Estimates for ideal, clean interfaces

When the tetragonal NbP(001)/chalcopyrite CaGeN$_2$(001) interface is calculated with estimated r²SCAN+rVV10 (remark: this method failed a lab check: work of separation), the work of separation is 2.8 J/m². We ran estimated r²SCAN+rVV10 on the cubic NbC(100)/cubic LaNi$_2$(100) interface and found that its work of separation is 2.8 J/m².